The numbers that follow are not calculations or measurements: all are machine-learned estimates of what the specified method would give. Some random noise has been added.

At the estimated hybrid DFT (HSE06) level, the binding energy Eb (neutral defects, positive if bound) for the Ca–Se complex (Ca_Si–Se_Si) in Si-I is about 2.91 eV.
What does estimated hybrid DFT (HSE06) give for the binding energy (positive if they attract) (between neutral defects) of the Ru_i–Y_Ge pair in diamond-cubic germanium (Fd-3m)? 2.5 eV.
Note on a pair made of substitutional Ta and interstitial N in diamond-cubic germanium: complex binding energy (neutral defects, energy released on pairing) with estimated hybrid DFT (HSE06) is 3.2 eV.
Within estimated hybrid DFT (HSE06), the E_b (neutral pair from neutral constituents, energy cost of separating the pair) for the N(Si)–Ag(i) pair in zinc-blende SiGe (F-43m, cubic, an ordered alloy) comes to 1.2 eV.
For a complex of an interstitial carbon atom and substitutional nickel (Cᵢ–Ni_{Ge}) in α-Ge, we find the estimated hybrid DFT (HSE06) pair binding energy for neutral defects (> 0 is attractive) to be 1.80 eV.
The pairing energy (energy released on pairing) for neutral pair from neutral constituents obtained with estimated hybrid DFT (HSE06) for Sb on Ge's site next to Y on Si's site in zinc-blende SiGe (F-43m, an ordered alloy) is about 2.1 eV.
Note on a vacancy whose nearest neighbours include two C and two Bi in diamond-cubic germanium (remark: all defects neutral): total binding energy with estimated hybrid DFT (HSE06) is 3.51 eV.
The estimated hybrid DFT (HSE06) value of the binding energy (positive means attraction) for neutral defects for a nearest-neighbor Ag$_{\mathrm{i}}$–Hf$_{\mathrm{Ge}}$ pair in α-Ge is about 2.25 eV.
The entry for interstitial B next to interstitial Cl in diamond-cubic Ge (Fd-3m) records the estimated hybrid DFT (HSE06) binding energy Eb for neutral defects (positive if bound) as 1.16 eV.
If you need the incremental binding energy (separate cluster and interstitial minus the combined complex, all neutral) for the Na interstitial bound to a cluster of three Sb substituted next to a vacancy in Si-I, estimated hybrid DFT (HSE06) gives about 1.8 eV.
Within estimated hybrid DFT (HSE06), the incremental interstitial binding energy for one Ta atom in an interstitial position attached to the vacancy-centred Mg3V cluster in diamond-cubic Ge (Fd-3m) (remark: all defects neutral) comes to 2.6 eV.
The predicted binding energy (positive if they attract) (between neutral defects) for a pair made of C substituting for Ge and Zn substituting for Ge (C_Ge–Zn_Ge) in zinc-blende SiGe (F4̄3m, atomically ordered alloy), using estimated hybrid DFT (HSE06), is 0.2 eV.
Applied to Ni on Si's site next to interstitial Al in diamond cubic Si (Fd-3m), estimated hybrid DFT (HSE06) gives the binding energy (positive if they attract) (between neutral defects) as 2.7 eV.
The estimated hybrid DFT (HSE06) prediction for the binding energy of the added interstitial of a single Co interstitial held at a vacancy whose nearest neighbours include three B in Si (remark: all defects neutral) is 3.2 eV.
In estimated hybrid DFT (HSE06), the E$_b$ (neutral defects, positive = bound) associated with the Pt-C pair (Pt$_{\mathrm{i}}$–C$_{\mathrm{Ge}}$) in germanium is 0.47 eV.
Turning to the vacancy-dopant cluster S3InV in diamond-cubic Ge (Fd-3m), the estimated hybrid DFT (HSE06) overall cluster binding energy (all species neutral, positive when more stable than the fully separated parts) amounts to 7.1 eV.
